# Predictions of a model fitted to DFT for real and hypothetical materials

Ga5Co4V (space group #123) was studied in ML-r²SCAN, where its d ln M/d ln V equals 3.34.

Within ML-r²SCAN, Ru6Ti5Hf (space group #71) is found to have a reflectivity for light of wavelength 450 nm of 60.3 %.

GdHfO5 (space group P21/c) was studied in ML-r²SCAN, where its d ln M/d ln V equals 0.09.

NaAg2RhF6 (space group R-3) was studied in ML-r2SCAN shifted to the HSE06 gap, where its ordinary refractive index at 589 nm equals 1.71.